Estimates for ideal, clean interfaces

## trigonal Ta2C(01-11) grown on orthorhombic LaRh(010)
ML-r2SCAN+rVV10 results
work per unit area to separate the interface into two free surfaces: 2.54 J/m2

## rhombohedral PdCoO2(01-12) grown on trigonal Co2AlSi2(0001)
ML-r2SCAN+rVV10 results
work per unit area to separate the interface into two free surfaces: 2.25 J/m2

## hexagonal V2AlC(0001) grown on cubic Au(100)
ML-r2SCAN+rVV10 results
work per unit area to separate the interface into two free surfaces: 4.09 J/m2

## monoclinic ZnWO4(010) grown on tetragonal CuGaSe2(101)
ML-r2SCAN+rVV10 results
work per unit area to separate the interface into two free surfaces: 0.48 J/m2

## hexagonal TaB2(0001) grown on orthorhombic YGe(001)
ML-r2SCAN+rVV10 results
work per unit area to separate the interface into two free surfaces: 3.06 J/m2

## Pm-3m TiRe(100) on I4/mcm Ba3SiO5(001)
ML-r2SCAN+rVV10 results
remark: this method failed a lab check: work of separation
work per unit area to separate the interface into two free surfaces: 1.62 J/m2

## cubic MgAg(110) grown on hexagonal Ru(0001)
ML-r2SCAN+rVV10 results
work per unit area to separate the interface into two free surfaces: 3.09 J/m2

## W(110)–In2O3(01−12) (corundum type) interface
ML-r2SCAN+rVV10 results
remark: this method failed a lab check: a work of adhesion's change between two substrates
reversible work per unit area to separate the interface into two free surfaces: 3.06 J/m2

## orthorhombic InS(010) grown on cubic AlAs(110)
ML-r2SCAN+rVV10 results
work per unit area to separate the interface into two free surfaces: 1.33 J/m2

## rhombohedral Ni3Se2(10-11) grown on TaN(10-11) (P-6m2)
ML-r2SCAN+rVV10 results
work per unit area to separate the interface into two free surfaces: 3.01 J/m2

## La(001) on LaB6(111) (calcium hexaboride structure)
ML-r2SCAN+rVV10 results
remark: this method has passed no lab check, and failed one on pairs that react
reversible work per unit area to separate the interface into two free surfaces: 2.01 J/m2

## Pd(111) on OsB2(110) (ruthenium diboride structure)
ML-r2SCAN+rVV10 results
remark: this method has passed no lab check, and failed one on pairs that react
reversible work per unit area to separate the interface into two free surfaces: 3.91 J/m2

## I4/m Ti5Te4(110) on Cmcm ZrGe2(010)
ML-r2SCAN+rVV10 results
work per unit area to separate the interface into two free surfaces: 1.25 J/m2

## C2/m NbSb2(10-1) on I4/mcm Mo5Ge3(101)
ML-r2SCAN+rVV10 results
work per unit area to separate the interface into two free surfaces: 2.12 J/m2

## cubic LiTl(110) grown on InSe(0001) (P6_3/mmc)
ML-r2SCAN+rVV10 results
remark: this method failed a lab check: work of separation
work per unit area to separate the interface into two free surfaces: 0.47 J/m2

## Cmc21 Si2N2O(110) on Pcca BiGaO3(100)
ML-r2SCAN+rVV10 results
work per unit area to separate the interface into two free surfaces: 2.49 J/m2

## P4/mmm TiAl(101) on Fm-3m Co(100)
ML-r2SCAN+rVV10 results
work per unit area to separate the interface into two free surfaces: 4.89 J/m2

## R-3m Sb(0001) on Cmcm ZrSi2(010)
ML-r2SCAN+rVV10 results
work per unit area to separate the interface into two free surfaces: 1.61 J/m2

## CuZn(110)–Mn5Si3-type Ti5Si3(10−10) interface
ML-r2SCAN+rVV10 results
remark: this method has passed no lab check, and failed one on pairs that react
reversible work per unit area to separate the interface into two free surfaces: 3.48 J/m2